Machine-learning estimates, not calculations

[ML-predicted HSE06 hybrid DFT] alpha-quartz SiO2 in No. 154, (N_i–Cu_i) defect complex (remark: shallow levels aren't counted): ε(+3/+2) − Ev = 0.06 eV
[estimated HSE06 hybrid DFT] α-Al2O3 in No. 167, (Sb_Al–Be_Al) defect complex: binding energy of the complex for Be_Al^+1 + Sb_Al^+2 ⇌ (Be_Al-Sb_Al)^+3 (isolated defects minus complex) = -0.23 eV
[estimated HSE06 hybrid DFT] 3C-SiC, Mg_i migration, q=+2: migration barrier = 2.56 eV
[ML-estimated HSE06 hybrid DFT] m-HfO2, (N_i–Li_Hf) defect complex (remark: shallow levels aren't counted): Ec − ε(−1/−2) = 2.69 eV
[ML-predicted HSE06 hybrid DFT] baddeleyite (ZrO2), (P_Zr–P_Zr) defect complex: binding energy of the complex for neutral defects (isolated defects minus complex) = 1.92 eV
[estimated HSE06 hybrid DFT] HfZrO4 in Pc, Na on Zr's site next to Si on Hf's site, an ordered alloy (remark: shallow levels aren't counted): ε(0/−1) − Ev = 1.03 eV
[estimated HSE06 hybrid DFT] 2H-WSe2, (Cr_i–Sn_W) defect complex: binding energy of the complex for Sn_W^-2 + Cr_i^+2 ⇌ (Sn_W-Cr_i)^0 (isolated defects minus complex) = 1.86 eV
[ML-estimated HSE06 hybrid DFT] GaN, diffusion of nitrogen-site chlorine via nitrogen vacancies, q=+3: migration barrier = 4.01 eV